Estimated by a model fitted to DFT

Task: estimate the ML-predicted HSE06 result for a N_O substitution beside a Cd_Hf substitution in HfZrO4 (Pc) (an ordered alloy) (remark: shallow levels aren't counted).
Answer: transition level above valence band (+5/+3) 0.83 eV

Task: estimate the ML-r2SCAN result for Ti migration by the interstitial mechanism in Cu2O (Pn-3m) (cuprite, charge +2).
Answer: diffusion barrier 0.89 eV

Task: estimate the estimated HSE06 result for As at a N site paired with P replacing a N atom in wurtzite AlN (remark: shallow levels aren't counted).
Answer: +2/+1 transition level relative to the CBM (downward) 4.04 eV

Q: What does ML-estimated HSE06 give for the nearest-neighbour pair of a single Ni interstitial and Zn occupying one Ga site in zinc-blende GaSb (remark: shallow levels aren't counted)?
A: The 0/-1 thermodynamic level below the CBM is 0.63 eV.

Task: estimate the ML-predicted HSE06 result for tantalum at a boron site paired with interstitial hydrogen in cubic BN (remark: shallow levels aren't counted).
Answer: 0/-1 transition level relative to the CBM (downward) 0.64 eV

Task: estimate the ML-estimated HSE06 result for a complex of an interstitial Mn atom and interstitial H at nearest-neighbour separation in zircon, ZrSiO4 (remark: shallow levels aren't counted).
Answer: transition level above valence band (-1/-2) 6.18 eV

Task: estimate the surrogate HSE06 result for Sn on Si's site next to a vacancy of O in α-quartz SiO2.
Answer: binding energy (attraction positive) for Sn_Si(-1) + v_O(0) → Sn_Si–v_O(-1) 1.89 eV

Task: estimate the surrogate HSE06 result for a nearest-neighbor pair of interstitial copper and a phosphorus atom occupying a germanium site in zinc-blende SiGe (F-43m) (an ordered alloy).
Answer: binding energy of the 0 complex 0.74 eV